Calculated results with some random noise added

[approximate HSE06] ferroelectric orthorhombic HfO2, Sr_Hf-Y_Hf complex (remark: the host may rearrange around Sr_Hf–Y_Hf(+2); the host may rearrange around Sr_Hf(+2)): binding energy for Sr_Hf(+2) + Y_Hf(0) → Sr_Hf–Y_Hf(+2) = 0.82 eV
[approximate HSE06] α-Al2O3, 1NN complex of the O vacancy with the O monovacancy: reaction energy gain for v_O(0) + v_O(0) → v_O–v_O(0) = 0.33 eV
[approximate HSE06] 4H-SiC, nearest-neighbour configuration of an empty Si lattice site and interstitial O (remark: v_Si–O_i(0) can rearrange into a lower defect; v_Si–O_i can rearrange into a lower defect; v_Si can rearrange into a lower defect): neutral binding energy = 2.87 eV